Machine-learning estimates, not calculations

cubic Cu(111)/cubic Ti3AlC(100) was studied in ML-estimated r²SCAN+rVV10, where its work of separation equals 3.17 J/m².
cubic YRh2(111)/cubic NdHg(100) was studied in ML-estimated r²SCAN+rVV10, where its work of separation equals 3.3 J/m².
Within ML-estimated r²SCAN+rVV10, cubic TiTc(100)/tetragonal K2HgO2(001) (remark: this method failed a lab check: work of separation) is found to have a work of separation of 0.73 J/m².
Within ML-estimated r²SCAN+rVV10, P63/mmc Dy(0001) on I41/amd YSi2(103) is found to have a work of separation of 2.43 J/m².
Within ML-estimated r²SCAN+rVV10, trigonal TiTe2(0001)/hexagonal Ti3Al(0001) is found to have a work of separation of 1.7 J/m².
orthorhombic W2C(111)/monoclinic InTaO4(11-1) was studied in ML-estimated r²SCAN+rVV10 (remark: this method failed a lab check: work of separation), where its work of separation equals 2.39 J/m².
Within ML-estimated r²SCAN+rVV10, Cmcm HfGe2(021) on P63/mmc VP(10-10) is found to have a work of separation of 1.85 J/m².
Pmmn Ag3Sn(100) on Pm-3m LaZn(111) was studied in ML-estimated r²SCAN+rVV10, where its work of separation equals 1.84 J/m².